CsSbF6 (R-3) was studied in ML-DFT-r2SCAN, where its clamped-ion polarisability equals 8.6 Å³ per formula unit.
amorphous SnInHfOx (Sn:In:Hf = 57:37:6) was studied in ML-r2SCAN+rVV10 (remark: a learned potential made the glass), where its mean bond length equals 2.102 Å.
Within ML-DFT-r2SCAN, rhombohedral titanium gallium carbide Ti2GaC (R3m) is found to have a volume-normalised absorption cross-section of a small spherical particle in water over 700–1350 nm of 5.44 μm²/μm³.
Within ML-r2SCAN+rVV10, monoclinic MnGa4TeSe6 (C2/m) is found to have a mean phonon frequency of 152 1/cm.